All values below are estimates from a machine-learned model of what the named method would give, not calculations or measurements. Some random noise has been added.

For the work of separation after relaxation of an overlayer of Ag(001) on IrO₂(101) with H at 0.83 monolayer coverage at the buried interface (remark: not checked against measurements), ML-DFT (r2SCAN) yields about 0.80 J/m2.
For the Al₃Sc(111)-on-B-terminated HfB₂(0001) interface carrying 0.88 ML of H (remark: not checked against measurements), we find the ML-DFT (r2SCAN) relaxed work of adhesion to be about 0.7 J/m2.
Q: What is the ML-r2SCAN+rVV10 impurity-modified work of separation for an overlayer of Na(110) on Sc₂O₃(110) with N at a dose of 1.1e15 cm^-2 at the buried interface (remark: this method failed a lab check: a work of adhesion's change between two substrates)? A: 0.88 J/m2.
[ML-DFT (r2SCAN)] The relaxed film-substrate work of separation for the TiAl(101)-on-CaZrO₃(001) interface carrying an amount of N equivalent to 0.86 ML (remark: not checked against measurements) is about 1.3 J/m2.
The relaxed work of separation (cost per unit area of detaching the film, with the impurity on the more favourable face) for Tl(0001) in contact with MgF₂(101) across an interface containing Cl at 1.40 monolayer coverage (remark: this method failed a lab check: a work of adhesion's change between two substrates), according to ML-r2SCAN+rVV10, is 0.30 J/m2.
The ML-DFT (r2SCAN) number for the relaxed separation work of the TiN(001)/Mo₂C(111) junction incorporating 8.2 atoms/nm² of H (remark: not checked against measurements) is 1.1 J/m2.
Modelling the interface between CuAu(101) and MoB(112) containing 3.9e14 Ti atoms per square centimetre (remark: not checked against measurements) with ML-DFT (r2SCAN), one finds that the film-substrate work of separation (including relaxation, with the impurity remaining on the surface where it is more stable) is about 2.47 J/m2.
